Surrogate-model predictions

Crystal & System & Method & Binding energy (positive if they attract) (Ru_C(0) + vanadium_i(0) → Ru_C–vanadium_i(0)) [eV] \\
\hline
4H-SiC & defect pair of a vanadium interstitial and a ruthenium-on-carbon substitution & surrogate HSE06 & 1.92 \\